| Compound | Symmetry | System | Functional | Remark | Result |
|---|---|---|---|---|---|
| K2LaBiS4 | No. 14 | - | ML-r2SCAN+rVV10 | - | average electron effective mass 0.57 mₑ |
| bcc Ta | - | dilute Au dopant | ML-r²SCAN | - | enthalpy of solution from the pure element -0.37 eV |
| Rh3Pd4In | No. 166 | - | ML-r²SCAN | - | ωp 4.28 eV |
| Al0.875Ga0.125As0.625P0.375/In0.5625Al0.375Ga0.0625P heterojunction (substrate: GaAs(001)) | - | - | ML-HSE06 + spin-orbit coupling | this method failed a lab check | valence band offset ΔEv (positive if lower in In0.5625Al0.375Ga0.0625P) 0.06 eV |